# Surrogate-model predictions for real and hypothetical materials

| crystal | symmetry | system | functional | result |
|---|---|---|---|---|
| ordered AlP0.75As0.25 | I-42m, No. 121 | temperature: 300 | ML-r2SCAN | average lattice thermal conductivity κL at 300 K without isotope scattering (Boltzmann transport equation, r2SCAN) 53 W/(m·K) |
| Mg2HgCdSe4 | P1, No. 1 | absolute temperature 300 K | ML-r2SCAN+rVV10 | κL (isotopically pure) 1.47 W/(m·K) |
| Zn2(PO4)F | C2/c, No. 15 | absolute temperature 300 K | ML-r2SCAN | κL (isotopically pure) 2.23 W/(m·K) |
| CuBe2BiTe4 | P2_12_12_1, No. 19 | temperature: 300 | ML-r2SCAN+rVV10 | average lattice thermal conductivity κL at 300 K without isotope scattering (Boltzmann transport equation, r2SCAN) 3.08 W/(m·K) |
| PtFeAsO6 | P4_2nm, No. 102 | absolute temperature 300 K | ML-r2SCAN | κL (isotopically pure) 23.9 W/(m·K) |
| B6AsP5 | C222 | at 300 K | ML-r2SCAN | κL (isotopically pure) 255 W/(m·K) |
| CuB4O7 | Pbcm | at 300 K | ML-r2SCAN | κL (isotopically pure) 24.9 W/(m·K) |
| LaFe3(ScO3)4 | R32, No. 155 | absolute temperature 300 K | ML-r2SCAN+U | κL (isotopically pure) 4.1 W/(m·K) |
| AsTaO4 | I4_1md, No. 109 | absolute temperature 300 K | ML-r2SCAN+U | κL (isotopically pure) 3.5 W/(m·K) |
| Ba4GeTe2 | I-42d | at 300 K | ML-r2SCAN+rVV10 | κL (isotopically pure) 1.12 W/(m·K) |
| Tm3GaO6 | Cmc21 | - | ML-r2SCAN | average lattice thermal conductivity κL at 300 K without isotope scattering (Boltzmann transport equation, r2SCAN) 6.2 W/(m·K) |
| LiAl6Ag2F21 | C2/c, No. 15 | - | ML-r2SCAN | average lattice thermal conductivity κL at 300 K without isotope scattering (Boltzmann transport equation, r2SCAN) 1.78 W/(m·K) |
| ScAl3O5 | C2/m, No. 12 | temperature: 300 | ML-r2SCAN | average lattice thermal conductivity κL at 300 K without isotope scattering (Boltzmann transport equation, r2SCAN) 18.7 W/(m·K) |
| AgFe5O8 | F-43m, No. 216 | absolute temperature 300 K | ML-r2SCAN+U | κL (isotopically pure) 5.2 W/(m·K) |
| FrScH2ICl4 | P-1 | at 300 K | ML-r2SCAN+rVV10 | κL (isotopically pure) 0.50 W/(m·K) |
| NiMnF6 | R-3, No. 148 | absolute temperature 300 K | ML-r2SCAN+U | κL (isotopically pure) 10.0 W/(m·K) |